# Properties predicted by machine learning

Mg2Pt2Zn (Immm), (103) surface | ML-r²SCAN | E_surf: 1.19 J m⁻²
Mg2PtO4 (P4122), (210) surface | ML-r²SCAN | E_surf: 1.86 J m⁻²
ErMnCoSi2(103) (P4/nmm) | ML-r²SCAN | E_surf: 1.77 J m⁻²
CrHfSe4 (C2/m), (40-1) surface | ML-r2SCAN+rVV10 | E_surf: 0.33 J m⁻²